Please note that all values here are machine-learned estimates of the indicated method's results, not actual calculations or measurements. Some random noise has been added.

The value we adopt for the ML-predicted r2SCAN+rVV10 work of adhesion (energy per area to part the interface into relaxed surfaces, leaving the impurity where the energy is lower) of the Co(0001)/TiO2(101) (rutile type) boundary decorated with C at an areal density of 9.3 nm^-2 (remark: this method failed a lab check: a work of adhesion's change between two substrates) is about 0.7 J/m².
What does ML-predicted r2SCAN give for the relaxed film-substrate work of separation of Li(110) deposited over Cl at 0.82 monolayer coverage on Si3N4(0001) (α-silicon nitride type) (remark: not checked against measurements)? 1.6 J/m².
Result for the Ca(001)-on-WC-terminated ζ-Fe2N-type W2C(110) interface carrying 12.5 Al atoms per square nanometre (remark: not checked against measurements), ML-predicted r2SCAN level, relaxed work of separation: 1.8 J/m².
Question: For the NiAl(110)/Ta-terminated CuAl2-type Ta2B(001) stack with B at a dose of 8.2e14 cm^-2 between the layers (remark: not checked against measurements), what is the film-substrate work of separation (including relaxation, with the impurity remaining on the surface where it is more stable) in ML-predicted r2SCAN? Answer: 3.1 J/m².
The ML-predicted r2SCAN relaxed separation work (lower of the values for leaving the impurity on the film or on the substrate) for the TiN(001)/SiO2(001) (α-cristobalite type) boundary decorated with an amount of N equivalent to 1/2 ML (remark: not checked against measurements) is 0.2 J/m².
Result for Mo(110) deposited over a sheet density of 1.1e15 Cl atoms per cm² on B-terminated aluminium diboride-type TiB2(0001) (remark: this method has passed no lab check, and failed one on pairs that react), ML-predicted r2SCAN+rVV10 level, relaxed work of separation (cost per unit area of detaching the film, with the impurity on the more favourable face): about 0.9 J/m².
[ML-predicted r2SCAN] The relaxed film-substrate work of separation for TaN(001) (rock salt type) covered first with 1/2 ML of N and then with Cr(110) (remark: not checked against measurements) is 3.3 J/m².
In ML-predicted r2SCAN, the film-substrate work of separation (including relaxation, with the impurity remaining on the surface where it is more stable) associated with fluorite-type NiSi2(110) covered first with 6.8 atoms of Cl per square nanometre and then with NiAl(110) (remark: not checked against measurements) is about 0.07 J/m².
According to ML-predicted r2SCAN, the work of adhesion (energy per area to part the interface into relaxed surfaces, leaving the impurity where the energy is lower) for the Os(0001)/fluorite-type PbF2(110) interface after the addition of 4.1e14 atoms/cm² of S (remark: not checked against measurements) equals 0.05 J/m².
Within ML-predicted r2SCAN+rVV10, the relaxed work of adhesion for spinel-type MgAl2O4(001) covered first with 11.5 O atoms per square nanometre and then with V(110) (remark: this method failed a lab check: a work of adhesion's change between two substrates) comes to 0.7 J/m².
